A substitutional germanium impurity at the phosphorus site (Ge_P) in Ca1 Ir2 P2 [P3_221] (Δμ at the growth limit of lowest defect ΔH_f) was studied in ML-r2SCAN with HSE06 band edges (remark: further charges may be stable), where its formation energy with Fermi level in mid gap equals 0.2 eV. Within ML-r2SCAN, the Al1 La2 Pd1 (101) surface [P4/mmm] is found to have a work function of 2.9 eV.